Surrogate-model predictions

1. hexagonal Co(10-11)/ErNiSb(110) junction: ML-estimated r²SCAN+rVV10 (remark: this method failed a lab check: work of separation) work of separation 2.84 J m-2
2. Al-terminated AlB₂(0001) (aluminium diboride structure) covered by Ag(001): ML-estimated r²SCAN+rVV10 (remark: this method has passed no lab check, and failed one on pairs that react) work of separation 2.19 J m-2
3. I4/mmm WSi2(101) on Cmc21 MoP2(111): ML-estimated r²SCAN+rVV10 work of separation 2.52 J m-2
4. WSi₂(110)/RbTbS₂(10-11) junction: ML-estimated r²SCAN+rVV10 (remark: this method failed a lab check: work of separation) work of separation 0.79 J m-2
5. ZrB₁₂(111)/SrPd₅(0001) junction: ML-estimated r²SCAN+rVV10 work of separation 4.58 J m-2
6. CaO₂(001)/MgO(100) junction: ML-estimated r²SCAN+rVV10 work of separation 0.46 J m-2
7. VNi₃(001)/Mo₃Ga(100) junction: ML-estimated r²SCAN+rVV10 work of separation 5.28 J m-2
8. Ru₇B₃(0001)/Li₃N(11-20) junction: ML-estimated r²SCAN+rVV10 (remark: this method failed a lab check: work of separation) work of separation 3.35 J m-2
9. Hf₂Si(101)/VN(100) junction: ML-estimated r²SCAN+rVV10 work of separation 2.46 J m-2
10. Pm-3m TiTc(100) on P-3m1 Ag2F(01-11): ML-estimated r²SCAN+rVV10 work of separation 3.09 J m-2
11. MoSe₂(0001)/Ba₂TiSi₂O₈(100) junction: ML-estimated r²SCAN+rVV10 work of separation 0.27 J m-2
12. Bi₂GeO₅(110)/monoclinic Al₂O₃(100) junction: ML-estimated r²SCAN+rVV10 work of separation 1.11 J m-2
13. Im-3m Nb(110) on P4/mmm Ba2Nb5O9(001): ML-estimated r²SCAN+rVV10 work of separation 2.24 J m-2
14. Gd₃GaO₆(110)/LiCl(100) junction: ML-estimated r²SCAN+rVV10 work of separation 0.74 J m-2
15. Pa-3 PdAs2(100) on Cmcm YGe3(010): ML-estimated r²SCAN+rVV10 work of separation 2.3 J m-2
16. Mo₃Si(111)/Sb₂Te(0001) junction: ML-estimated r²SCAN+rVV10 work of separation 2.66 J m-2
17. Pnnm Pd2B(010) on P4/mbm Hf3Si2(100): ML-estimated r²SCAN+rVV10 work of separation 4.17 J m-2
18. TaSi₂(10-10)/Nb₂O₅(001) junction: ML-estimated r²SCAN+rVV10 (remark: this method failed a lab check: work of separation) work of separation 1.97 J m-2
19. Cu₃Al(001)/ZnSnF₆(01-12) junction: ML-estimated r²SCAN+rVV10 (remark: this method failed a lab check: work of separation) work of separation 0.65 J m-2
20. I4/mcm Zr2Ni(101) on Pmc21 AlInN2(110) [wurtzite (10-10)]: ML-estimated r²SCAN+rVV10 (remark: this method failed a lab check: work of separation) work of separation 2.9 J m-2